Calculated results with some random noise added

alpha-quartz SiO2 [P3221], N-on-O substitution and Ga occupying one Si site on neighbouring sites; approximate HSE06; transition level above valence band (-1/-2): 5 eV
wurtzite GaN, As_N-F_i pair; approximate HSE06 (remark: the host may rearrange around As_N–F_i(+1); As_N–F_i can rearrange into a lower defect); +1/-1 level relative to the VBM: 1.65 eV